Estimates for ideal, clean interfaces

I41/amd Sn(110)/I41/amd YSi2(001) interface by surrogate r2SCAN+rVV10 -> work of separation (WoS) 1.5 J/m²
P21/c Ca3WO6(010)/Pm-3m CsCl(110) interface by surrogate r2SCAN+rVV10 -> work of separation (WoS) 0.8 J/m²